Output of a DFT surrogate (not simulated directly)

ML-r2SCAN with HSE06 band edges gives the point defect Mg(Li) in Li2PtSe2 (space group Cmc21, #36) (remark: further charges may be stable) a (+/0) CTL above the VBM of 1.71 eV.
ML-HSE06 gives the point defect V(O) in distrontium stannate (space group I4/mmm, #139) (remark: further charges may be stable) a (+/0) CTL above the VBM of 2.84 eV.
ML-r2SCAN with HSE06 band edges predicts that the point defect Cl(O) in thortveitite-type cadmium pyrovanadate (remark: further charges may be stable) has a (+/0) CTL above the VBM of 2.76 eV.
ML-HSE06 predicts that F vacancy in NaErF4 (space group P3) (remark: further charges may be stable; 4f levels left out) has a (+/0) CTL above the VBM of 7.79 eV.
ML-r2SCAN with HSE06 band edges gives the point defect Cl(O) in Hf3SiO8 (space group I-42m, #121) (remark: further charges may be stable) a (+/0) CTL above the VBM of 5.61 eV.
ML-HSE06 predicts that the point defect V(Ca) in Ag2CaSnO4 (space group I-4, #82) (remark: further charges may be stable) has a (+/0) CTL above the VBM of 0.28 eV.
ML-DD-RSH-CAM gives the point defect Sb(Ge) in dimagnesium germanide (space group Fm-3m, #225) (remark: further charges may be stable) a (+/0) CTL above the VBM of 0.52 eV.
ML-r2SCAN with HSE06 band edges predicts that the point defect Bi(Sn) in SnGeO4 (space group I41md, #109) (remark: further charges may be stable) has a (+/0) CTL above the VBM of 2.16 eV.
ML-HSE06 predicts that Sr on Na's site in Na2S (space group Fm-3m) (remark: further charges may be stable) has a (+/0) CTL above the VBM of 3.47 eV.
ML-DD-RSH-CAM gives the point defect Se(Sb) in lanthanum orthoantimonate (space group P21/c, #14) (remark: further charges may be stable) a (+/0) CTL above the VBM of 3.86 eV.
ML-HSE06 gives the point defect V(Si) in Rb4GeSiO6 (space group Cm, #8) (remark: further charges may be stable) a (+/0) CTL above the VBM of 1.37 eV.
ML-r2SCAN with HSE06 band edges gives Al on Mg's site in SiMg2 (space group Pa-3) (remark: further charges may be stable) a (+/0) CTL above the VBM of 0.58 eV.
ML-r2SCAN with HSE06 band edges gives the point defect Mg(Lu) in Lu3GaO6 (space group R-3, #148) (remark: further charges may be stable) a (+/0) CTL above the VBM of 0.69 eV.
ML-r2SCAN with HSE06 band edges gives the point defect P(In) in In7AlP8 (space group F-43m, #216) (remark: further charges may be stable) a (+/0) CTL above the VBM of 1.19 eV.
ML-r2SCAN with HSE06 band edges predicts that the point defect O(i) in Ra3Nb2O2(PO4)4 (space group P-1, #2) (remark: further charges may be stable) has a (+/0) CTL above the VBM of 1.31 eV.
ML-HSE06 predicts that the point defect Ni(Sr) in strontium sulphide (space group Fm-3m, #225) (remark: further charges may be stable) has a (+/0) CTL above the VBM of 0.14 eV.